Estimates, from a fitted model

# ML-estimated enthalpy of formation [eV/atom]; ML-estimated atomic volume [Å³]; ML-estimated Debye temperature [kelvins]
Ir5Cu6 (C2/c) is 0.04 13.0 337
NBr3 is 0.20 30 121
C2V3 (Pnma) is -0.58 9.9 761
NiC2SO8 is -1.42 11.4 468
SrCe0.98Y0.02O2.975 is -3.53 15.7 404
AgNaS is -0.70 20 255
GdLiF4 is -4.03 12.3 364
LiBaB5O9 is -2.80 10.9 432
CdK2Br4 is -1.66 34 143
VNb9O25 is -2.78 13.6 480
LiTa (Fm-3m) is 0.15 17.1 238
ErCl3O9 is -0.71 14.6 262
Na13Au4 is -0.16 27 160
CeB4Ir4 is -0.55 12.6 326
MgH4Pb2I2O4 is -1.23 17.5 186
HfBr is -1.18 24 189